Learned estimates of DFT results:

ML-r2SCAN+rVV10 and r2SCAN run on LuTeBr (space group Pmmn) finished: hole polaron effective mass = 0.56 m₀
ML-r2SCAN run on Ir₆In₂P (space group P6̄2m) (remark: probably metallic, and in good metals electrons carry most of the heat) finished: theoretical minimum κL = 0.802 W/m-K